Machine-learning estimates, not calculations

Crystal; Functional; Remark; Work of separation [J/m²]
KMgF3(100) with an Os(0001) overlayer; ML-r²SCAN+rVV10; this method failed a lab check: work of separation; 0.64
TlI(001) with a Nb(111) overlayer; ML-r²SCAN+rVV10; this method failed a lab check: work of separation; 1.35
WSi2(110) with a TiGa3(101) overlayer; ML-r²SCAN+rVV10; -; 3.18
TiSi2(001) [Fddd] with a Zn(0001) overlayer; ML-r²SCAN+rVV10; -; 1.91
MoO3(100) with a MgTe(11-20) overlayer; ML-r²SCAN+rVV10; -; 0.58
V3B2(201) with a Hf(10-11) overlayer; ML-r²SCAN+rVV10; -; 4.58
Sr3P2O8(01-12) with a PbTe(110) overlayer; ML-r²SCAN+rVV10; -; 0.52
R-3m PtTe(0001) on P63mc CdS(11-20); ML-r²SCAN+rVV10; this method failed a lab check: work of separation; 0.31
ZrNi3(0001) with a Mo(110) overlayer; ML-r²SCAN+rVV10; -; 4.44
LaMg3(111) with a CoSn(20-21) overlayer; ML-r²SCAN+rVV10; -; 2.47
CuSe2(001) with a Ta(110) overlayer; ML-r²SCAN+rVV10; -; 3.86
Mo3Ge(110) with a tetragonal MoO2(100) overlayer; ML-r²SCAN+rVV10; -; 3.03
rhombohedral LaAlO3(01-12) with a KH(110) overlayer; ML-r²SCAN+rVV10; -; 1.06
Ru7B3(10-10) with a Ta(110) overlayer; ML-r²SCAN+rVV10; -; 5.61
P6/mmm ZrB2(10-11) on P63/mmc Os(10-10); ML-r²SCAN+rVV10; -; 4.64
CrB4(101) with a Ni3Sn4(100) overlayer; ML-r²SCAN+rVV10; -; 2.69
MgF2(100) with a V3Si(100) overlayer; ML-r²SCAN+rVV10; this method failed a lab check: work of separation; 0.98
Ni(111) on Ga2O3(100) (β-gallia structure); ML-r²SCAN+rVV10; this method failed a lab check: a work of adhesion's change between two substrates; 1.25
Pm-3m CsBr(110) on Fm-3m RbH(100); ML-r²SCAN+rVV10; -; 0.29
P63/mcm Zr5Al3C(10-10) on Pnma CaSnO3(001); ML-r²SCAN+rVV10; this method failed a lab check: work of separation; 3.66
NdZn(111) with a Ti2O3(0001) overlayer; ML-r²SCAN+rVV10; -; 2.83
NbP(001) with a TiB2(10-12) overlayer; ML-r²SCAN+rVV10; -; 3.94
P4/mmm FePd(001) on Pnma NiSi(111); ML-r²SCAN+rVV10; -; 4.25
TiAl(101)/Mo-ended MoB2(0001) (rhombohedral MoB2 type); ML-r²SCAN+rVV10; this method has passed no lab check, and failed one on pairs that react; 4.27